{"compound": "NaCaSi4", "space_group": "R3m, rhombohedral", "system": "(01-12) surface plane", "method": "ML-r²SCAN", "E_surf [J m⁻²]": 0.67}
{"compound": "Dy14In2Se5S5", "space_group": "C2/m, monoclinic", "method": "ML-r²SCAN", "remark": "4f levels left out", "estimated electronic band gap [eV]": 0.00}
{"compound": "Ir (110) (Fm-3m) covered by GaSe (0001) (P-6m2), fit 2", "method": "ML-r2SCAN+rVV10", "remark": "this method failed a lab check", "W_sep [J m⁻²]": 1.22}
{"compound": "Zn21In10Pt5", "space_group": "Cm, monoclinic", "method": "ML-r²SCAN", "plasma frequency ωp [eV]": 4.33}
{"compound": "Y4Zn4CdTe5S6", "space_group": "P21", "method": "ML-HSE06", "estimated electronic band gap [eV]": 2.17}
{"compound": "amorphous Hf0.7Sr0.3O1.7 on monolayer MoSe2", "method": "ML-r2SCAN with hybrid band edges", "remark": "a learned potential made the glass; this method failed a lab check", "CBO (Hf0.7Sr0.3O1.7 relative to MoSe2) [eV]": 2.86}
{"compound": "Sc5NiAg2", "space_group": "Pbam, orthorhombic", "method": "ML-r²SCAN", "E_form [eV/atom]": -0.22}
{"compound": "KB12N8", "space_group": "P-3m1, trigonal", "system": "(0001) surface plane", "method": "ML-r²SCAN", "workfunction [eV]": 2.00}
{"compound": "amorphous B–Si–Ta–O (22.2 at.% B, 10.2 at.% Si, 4 at.% Ta and 63.6 at.% O)", "method": "ML-r2SCAN with HSE06's shift", "remark": "a learned potential made the glass; this method failed a lab check", "estimated Tauc band gap [eV]": 5.80}
{"compound": "MgGa2C2", "space_group": "P-3m1, trigonal", "system": "carbon vacancy", "method": "ML-r2SCAN with HSE06 band edges", "remark": "further charges may be stable", "transition level ε(0/+1) measured from the VBM [eV]": 1.32}
{"compound": "BiRhIr", "space_group": "P21/m, monoclinic", "method": "ML-r²SCAN", "plasma frequency ωp [eV]": 3.98}
{"compound": "Hf5Ga3", "space_group": "I4/mcm, tetragonal", "system": "(112) surface plane", "method": "ML-r²SCAN", "E_surf [J m⁻²]": 1.94}